LiSrBO3(110) surface (P2_1/c) (from the bulk band edges) was studied in ML-hybrid DFT (HSE06), where its E_vac − E_VBM equals 5.8 eV.